Machine-learning estimates

ML-r2SCAN with HSE06 band edges gives Se vacancy in SrSe3 in P-421m (in the growth that favours it most) (remark: further charges may be stable) a formation energy with Fermi level in mid gap of 0.80 eV.
ML-DFT-r2SCAN predicts that PrPd2Ge2 in I4/mmm has a plasma frequency of 5.38 eV.
ML-DFT-r2SCAN predicts that a (113)-oriented surface of tetragonal ordered SrIn$_{0.8}$Ga$_{0.2}$ in P4/mmm has a surface energy of 0.65 J/m².
ML-DFT-HSE06 predicts that AsH4NO6F2 in P21/m has a predicted band gap of 5.76 eV.
ML-DFT-PBEsol predicts that a (103)-oriented surface of tetragonal TiNbCo$_4$Zn$_2$ in P4/mmm has a surface energy of 2.61 J/m².
ML-DFT-r2SCAN gives trigonal Ca$_3$LaHfAl$_3$Au$_{10}$ in P3m1 a shear modulus of 31.3 GPa.
ML-r2SCAN+rVV10 predicts that a (10$\bar{1}$2)-oriented surface of trigonal La$_6$NiGe$_2$S$_{14}$ in P3 has a surface energy of 0.85 J/m².
ML-r2SCAN with HSE06's shift predicts that a-TiO$_2$-Nb$_2$O$_5$-SiO$_2$ (18.3 mol% Nb$_2$O$_5$ and 14.2 mol% SiO$_2$, balance TiO$_2$) (remark: a learned potential made the glass; this method failed a lab check) has a predicted Tauc gap of 4.13 eV.
ML-DFT-r2SCAN predicts that a-Al$_2$O$_3$-Y$_2$O$_3$-TiO$_2$ (15.1 mol% Y$_2$O$_3$ and 11.3 mol% TiO$_2$, balance Al$_2$O$_3$) (remark: a learned potential made the glass) has a static dielectric constant of 11.0.
ML-DFT-r2SCAN predicts that (La,Nb)O$_x$-inserted amorphous SiO$_2$/HfO$_2$ (inserted cations: 75% La, 25% Nb) (remark: a learned potential made the glass; this method failed a lab check; the HfO2 is largely crystalline) has a threshold shift of -0.504 V.
ML-r2SCAN+rVV10 gives Pt(001) on B-ended TiB2(0001) (aluminium diboride structure) (remark: this method failed a lab check) a work of separation of 4.88 J/m².
ML-DFT-r2SCAN gives a (105)-oriented surface of tetragonal K$_2$Na$_3$B$_3$ in I4/mmm a work function of 2.38 eV.
ML-r2SCAN with HSE06 band edges gives ZnS(001) contacted by PtPb$_4$ (remark: this method failed a lab check) an electron barrier of 1.60 eV.
ML-DFT-HSE06 predicts that SrZnNiO3 in C2/m has a predicted band gap of 3.33 eV.
ML-r2SCAN+rVV10 gives a-Si$_{0.69}$Zr$_{0.2}$La$_{0.11}$O$_{1.08}$N$_{0.58}$ (remark: a learned potential made the glass) a density of 3.77 g/cm³.
ML-DFT-r2SCAN predicts that triclinic SrAlIn$_3$As$_2$F$_{18}$ in P1 has a mean electron mass of 1.72 electron masses.
ML-DFT-r2SCAN gives trigonal Zr$_2$Sc$_3$InFe$_3$N$_9$ in P3m1 a mean linear thermal expansion at 300 K of 6.5 ppm/K.
ML-r2SCAN+rVV10 predicts that orthorhombic C$_{10}$H$_{12}$As$_2$O$_8$Se$_2$ in Pmm2 has a mean electron mass of 3.0 electron masses.
ML-DFT-r2SCAN predicts that rhombohedral Sr$_4$BeAl$_7$O$_3$(BiO$_3$)$_8$F in R3 (remark: without LO-TO splitting) has a top optical phonon of 905 cm⁻¹.
ML-r2SCAN+rVV10 with HSE06 band edges gives a film of Ti(0001) on HfSiO$_4$(100) (zircon structure) an electron barrier of 2.26 eV.
ML-DFT-r2SCAN predicts that a (110)-oriented surface of tetragonal Na$_2$ZnO$_2$ in I4/mmm has a surface energy of 0.40 J/m².
ML-HSE06 + spin-orbit coupling gives the InP/InAlAs (In content 43.75%) interface grown on In$_{0.25}$Ga$_{0.75}$As(001) (remark: this method failed a lab check) a hole barrier from the first layer into the second of -0.13 eV.
ML-DFT-r2SCAN gives the (001) surface of Sc4Mg3Hf in P4/mmm an adsorption energy of O by r2SCAN of -3.51 eV.
ML-DFT-HSE06 predicts that a substitutional lithium impurity at the zinc site in tetragonal Zn$_3$BeTe$_4$ in I$\bar{4}$2m (remark: further charges may be stable) has a transition level above valence band (0/-1) of 0.05 eV.
an ML model of a dielectric-dependent hybrid + spin-orbit coupling predicts that SrHf0.75Ti0.25O3/Ba0.5Ca0.5SnO3 on SrHf0.75Ti0.25O3(001) (remark: this method failed a lab check) has an electron barrier from the first layer into the second of -1.27 eV.
ML-r2SCAN+rVV10 with HSE06 band edges gives a hexagonal Ti$_2$AlC(0001) contact to rhombohedral AlF$_3$(01$\bar{1}$2) (remark: this method failed a lab check) an electron barrier of 3.00 eV.
an ML model of a dielectric-dependent hybrid + spin-orbit coupling gives the β-(Al$_{0.75}$In$_{0.25}$)$_2$O$_3$/β-Al$_{0.75}$In$_{0.5}$Ga$_{0.75}$O$_3$ interface grown on β-Ga$_2$O$_3$(010) (remark: this method failed a lab check) an electron barrier from the first layer into the second of -0.87 eV.
ML-DFT-HSE06 predicts that orthorhombic Cd$_3$Sb$_2$O$_6$ in Pbam has an electronic permittivity of 4.20.
ML-r2SCAN+rVV10 with HSE06 band edges gives orthorhombic Ag$_3$PS$_4$(110) grown on trigonal HfS$_2$(0001) a valence offset (film less substrate) of 0.98 eV.
ML-DFT-r2SCAN gives the (001) surface of BeTa3Hg in P4/nmm a surface energy of 0.73 J/m².
ML-DFT-r2SCAN gives the (001) surface of Ca2SrAl2Si3O12 in P-1 (from the bulk band edges) an ionization potential of 6.74 eV.
ML-r2SCAN+rVV10 with HSE06 band edges predicts that a fcc Au(111) contact to cubic CsF(110) (remark: this method failed a lab check) has an electron barrier of 4.41 eV.